Approximate values: calculated results with some random noise added.

The approximate r²SCAN+rVV10 prediction for the interfacial work of separation of Pbcn Mo2C(010) on Pnma NiGe(001) is 3.64 J/m^2.
Entry for an antimonene/MoS2 heterobilayer: approximate r²SCAN+rVV10 with HSE06 band edges CBM of the top layer relative to the bottom layer = 0.66 eV.
Entry for Co migration by the vacancy mechanism in Pt (Fm-3m, fcc, on Pt's site, paired with a vacancy of Pt) (remark: In r2SCAN the guest polarises the host, so that the supercell has 24 Bohr magnetons at the lowest form, and 20 at the saddle; The program warned of saddle_point at the lowest form or on the highest hop, so an electronic state may not be the lowest): approximate DFT (r2SCAN) solute–vacancy pair binding energy (negative = repulsive) = -0.06 eV.
Q: What is the approximate r²SCAN (VASP, on a learned potential's structure, coarse mesh) segregation energy normalized by the number of defects for a Σ17(530) boundary in tungsten containing F in interstitial void 1, S in interstitial void 3 and a monovacancy in place of the tightly packed atom? A: -3.18 eV.
